Values estimated by a neural network for materials that may not exist (not calculations):

Ba₂LaEu₃O₈ (I4cm, No. 108) by ML-r²SCAN+U -> enthalpy of formation -3.22 eV/atom
Sr₂NpMoO₆ (P2₁/c, No. 14) by ML-HSE06 -> ε∞ 5.05
a-B₂₉N₂₀Ni₅₁ (3.254 g/cc) by ML-r2SCAN (remark: a learned potential made the glass) -> static relative permittivity εr 14.3
Cu2PbSe3 (Cc) by ML-r2SCAN (remark: without LO-TO splitting) -> highest optical phonon frequency at Γ 198 1/cm
PdAgInF₆ (P312, No. 149) by ML-r2SCAN -> hole eff. mass 9.9 m₀
amorphous Al53Hf39Ta8 oxide by ML-r²SCAN+rVV10 (remark: a learned potential made the glass) -> Young modulus 150 GPa
interface between Sn(100) and YTaO₄(−111) by ML-r²SCAN+rVV10 with HSE06 band edges -> electron barrier height 1.60 eV
Li3IrIn4 (I4/mmm), (101) surface by ML-r2SCAN -> surface formation energy 0.76 J m⁻²
AgSnO(AsO₄) (C2/c, No. 15), Sn antisite on the Ag site (Sn_Ag) by ML-r²SCAN with HSE06 band edges (remark: further charges may be stable) -> ε(+1/0) − Ev 2.28 eV
Pd(110)/ML ZrS₂ contact by ML-r²SCAN+rVV10 with HSE06 band edges (remark: this method failed a lab check) -> electron barrier height 0.61 eV
a-SiO₂-SrO-Al₂O₃ (40.2 mol% SrO and 3.1 mol% Al₂O₃, balance SiO₂) by ML-r2SCAN (remark: a learned potential made the glass) -> static relative permittivity εr 8.2
(01-11)-oriented CrFe₁₂Ge₂Mo surface (R-3m, No. 166) by ML-r2SCAN -> electron work function 4.14 eV